Properties predicted by machine learning for materials that may not exist (not calculations)

Calculations on a-Al2O3 with a crystalline RuYN2 metal gate, interfacial oxygen 4.5 nm⁻² with ML-r2SCAN meta-GGA (remark: a learned potential made the glass) yield a rigid work of separation of 3.42 J/m².